Values estimated by a neural network for real and hypothetical materials

crystal; space group; system; method; remark; (0/-) thermodynamic transition level above the valence band edge [eV]
cubic ordered Ga0.25Al0.75As; P-43m, #215; nickel-for-gallium substitution (Ni_Ga); ML-r2SCAN with HSE06 band edges; further charges may be stable; 0.7
tetragonal Ag2BeS4Sn; I-4, #82; zinc-for-tin substitution (Zn_Sn); ML-DFT-HSE06; further charges may be stable; 0.4
orthorhombic C2F3O6Pb2Y; Pbcn, #60; sulfur-for-fluorine substitution (S_F); ML-DFT-HSE06; further charges may be stable; 2.0
Fe2P2TeO9; P-1; Te on Fe's site; ML-r2SCAN with HSE06 band edges; further charges may be stable; 2.4
orthorhombic Al4P5Sc; Cmc21, #36; interstitial phosphorus (P_i); ML-r2SCAN with HSE06 band edges; further charges may be stable; 1.3
monoclinic Cu2HgSeSiTe3; Cm, #8; antimony-for-tellurium substitution (Sb_Te); ML-r2SCAN+rVV10 with HSE06 band edges; further charges may be stable; 0.1
monoclinic InNaSb4; C2, #5; sodium vacancy (V_Na); ML-r2SCAN with HSE06 band edges; further charges may be stable; 0.0
ZnCr4CdSe8; C2/m; Cd on Cr's site; ML-DFT-HSE06; further charges may be stable; 0.2